According to ML-r2SCAN+rVV10, a (100) slab of orthorhombic HgMg2S3 in Cmc21 has a surface energy σ of 0.54 J/m2.

According to ML-r2SCAN+rVV10, tetragonal S5SnSr4 in I4 (at T = 300 K) has a κ_lat without phonon-isotope scattering of 2.83 W/(m·K).

At the ML-hybrid DFT (HSE06) level, rhombohedral Al2As4BeGe2 in R-3m shows an estimated band-gap energy of 0.27 eV.

According to ML-HSE06 with spin–orbit coupling, Al0.5625Ga0.4375As/Zn0.9375Cd0.0625Se on Cd0.625Mg0.375S(110) (remark: this method failed a lab check) has a valence band lineup (Al0.5625Ga0.4375As measured from Zn0.9375Cd0.0625Se) of 0.74 eV.

At the ML-r2SCANh level, AgGe2AsS6 in C2/c shows a static k value of 11.9.

According to an ML model of a learned potential, a-As0.53Ga0.26Sb0.16Si0.05 has a density of 4.97 g cm⁻³.

At the ML-DFT (r2SCAN) level, the a-Al2O3/Ti3Al interface, with 7 O/nm² at the interface (remark: a learned potential made the glass; this method failed a lab check) shows a Φm,eff of 3.78 eV.

At the ML-DFT (r2SCAN) level, tetragonal BeCaO2 in I-42d shows a hole effective mass mh* of 1.79 m₀.

At the ML-DFT (r2SCAN) level, a dilute solid solution of barium in hexagonal Zr in P63/mmc shows a dissolution energy from the elemental solute of 2.42 eV.

At the ML-DFT (r2SCAN) level, a (11-20) slab of hexagonal Cl3F6InMn3 in P63/m (from the bulk band edges) shows a valence band maximum below the vacuum level of 6.72 eV.

At the ML-DFT (r2SCAN) level, the interface between ScNi2Ga and Ge(110) shows a specific interface energy γi of 0.10 J/m2.

According to ML-DFT (r2SCAN), orthorhombic CdFe2 in Immm has a room-temperature resistivity of 10.5 micro-ohm cm.